# Approximate values from a learned model (not calculations)

Li1 Nb1 O6 W1 in P-42_1m, no. 113; ML-HSE06; optical permittivity ε_opt: 4.73
Ba3Ti4Pb5O18 in C2/m; ML-r²SCAN; optical permittivity ε_opt: 6.44
Nd2 O6 Pu1 Rb1 in P2_1/c, no. 14; ML-r2SCAN and HSE06; optical permittivity ε_opt: 3.85
B4 Mg1 O7 in Cmcm, no. 63; ML-r²SCAN; r2SCAN high-frequency relative permittivity: 2.90
Al8 In23 P32 Y1 in P-42m, no. 111; ML-HSE06; optical permittivity ε_opt: 8.4
Ba1 P3 in C2/m, no. 12; ML-r²SCAN; optical permittivity ε_opt: 8.9
As4 Ba1 Cu2 O14 Ra1 in P2_1/c, no. 14; ML-HSE06; optical permittivity ε_opt: 3.05
Co1 Mg1 O7 P2 in P2_1/m, no. 11; ML-PBEsol+U; optical permittivity ε_opt: 3.03